Properties predicted by machine learning

We ran ML-r2SCAN+rVV10 on F-43m AlSb(110) on P-3m1 SrMg2N2(10-11) and found that its interface dipole is 1.96 eV.
When Ni₇Ag (Fm3̄m) is calculated with ML-r²SCAN, the magnetisation is 0.626 T.
We ran ML-r²SCAN on MgPt₃Bi₂ (P2₁/m) and found that its colour CIELAB (L*) is 81.4.
When Y₂PtZnC (P4/mmm) is calculated with ML-r²SCAN, the volume is 18.9 Å³ per atom.
We ran ML-r²SCAN on K2As3O8 (C2221) and found that its Young's modulus is 38.0 GPa.
When La₂Pd₃AgSn₄ (P4̄m2) is calculated with ML-r²SCAN, the sunlight absorbed by an opaque piece is 42.7 %.
When Tl₂Ge₃F₈ (C2/m) is calculated with ML-r2SCAN+U shifted to the HSE06 gap, the Abbe number is 21.5.
We ran ML-r²SCAN on AlNb (Pmma) and found that its density is 5.89 g/cm³.
We ran ML-r²SCAN on ZrVZn (I4/mmm) and found that its sunlight absorbed by an opaque piece is 42.9 %.
When YSb₃ (Cmcm) is calculated with ML-r2SCAN+rVV10, the states at Fermi level with spin-orbit coupling is 0.234 per eV per atom.
When CrV₄Se₈ (F4̄3m) is calculated with ML-r²SCAN, the log moment slope with log volume is 0.53.
We ran ML-r²SCAN on Y2Fe2Ge4RuRh7 (P4mm) and found that its Poisson ratio is 0.319.
When K₃B₆H₁₂Se₄Cl (P6₃mc) is calculated with ML-r²SCAN, the strongest infrared line's intensity is 1241 km/mol.
We ran ML-r²SCAN on SrAu3Co2 (Cmcm) and found that its unscreened plasma energy of free electrons is 2.79 eV.
We ran ML-r2SCAN+U on MgPtV₄O₁₂ (P1) and found that its distance to the next valence band of its spin is 0.402 eV.
When TmPd₂GeRh (P4/nmm) is calculated with ML-r²SCAN, the lowest plasma frequency is 3.39 eV.